All values below are estimates from a machine-learned model of what the named method would give, not calculations or measurements. Some random noise has been added.

Turning to Ag (111) deposited over O impurities at 6.9e14 cm⁻² on YB6 (111) (remark: this method has passed no lab check, and failed one on pairs that react), the ML-predicted r2SCAN+rVV10 relaxed adhesion energy (work per area to split the interface, minimized over which surface keeps the impurity) amounts to 0.5 J/m².
According to ML-predicted DFT (r2SCAN), the dopant segregation energy (best interface site relative to the semiconductor interior, negative if the interface is preferred) for the Sb_Si substitutional defect sitting between the CaSi (CrB type) film and the Si (110) surface (remark: an idealized interface) equals about -1.3 eV.
Method: ML-predicted hybrid DFT (HSE06); property: binding energy of the complex for neutral defects (positive if bound); structure: the Si-Ag pair (Si(N)–Ag(i)) in cubic boron nitride (#216); value: 6.13 eV.
Question: For an interstitial Au atom complexed with an interstitial Zr atom (Au_i–Zr_i) in zinc-blende GaP, what is the pairing energy (neutral pair from neutral constituents, isolated defects minus complex) in ML-predicted hybrid DFT (HSE06)? Answer: 2.1 eV.
Method: ML-predicted r2SCAN+rVV10; property: work of separation (relaxed, with the impurity staying on whichever surface gives the lower energy); structure: the Nb (110)/polar orthorhombic hafnia-structured HfO2 (210) boundary decorated with C at a coverage of 0.60 ML (remark: this method failed a lab check: a work of adhesion's change between two substrates); value: 1.1 J/m².
Within the ML-predicted DFT (r2SCAN) approximation, the relaxed separation work for a layer of Cu (001) on a substrate of B-terminated TiB2 (0001) with 7.6 Cl atoms per square nanometre sandwiched between them (remark: not checked against measurements) takes the value 0.3 J/m².
In the ML-predicted hybrid DFT (HSE06) description of the (Y_W + Br_S) complex in 2H-tungsten disulfide, the binding energy (positive if they attract) (between neutral defects) is about 1.9 eV.
In this work, the interface segregation energy (lowest-energy interface site minus semiconductor bulk site) for an interface between Nb3Ge and Si (111) containing the Mn interstitial (remark: an idealized interface) at the ML-predicted DFT (r2SCAN) level is -2.8 eV.
The segregation energy per atom (most stable interface position minus a position inside the semiconductor) that ML-predicted DFT (r2SCAN) assigns to the Ga_Si substitutional defect sitting between the TiIr film and the Si (110) surface (remark: an idealized interface) is -0.7 eV.
As for the complex formed by a sodium atom occupying a silicon lattice site and a vanadium atom occupying a germanium lattice site in zinc blende Si0.5Ge0.5 (an ordered alloy), the association energy for neutral defects (energy released on pairing) with ML-predicted hybrid DFT (HSE06) comes out at about 2.47 eV.
The ML-predicted hybrid DFT (HSE06) prediction for the binding energy (positive if they attract) (between neutral defects) of O on P's site next to interstitial B in zinc-blende InP (F-43m) is 3.0 eV.
In the ML-predicted hybrid DFT (HSE06) description of Ag on Ce's site next to interstitial B in ceria (CeO2), the binding energy (positive if they attract) (between neutral defects) is 4.8 eV.
For the binding energy (positive if they attract) (between neutral defects) for the (S_Si + Sr_Ge) complex in zinc-blende SiGe (alloy in an ordered configuration), the ML-predicted hybrid DFT (HSE06) value is 3.2 eV.
What does ML-predicted DFT (r2SCAN) give for the dopant segregation energy of O at an interstitial site placed at the Hf (hcp)-on-Ge (001) interface (remark: an idealized interface)? -2.8 eV.
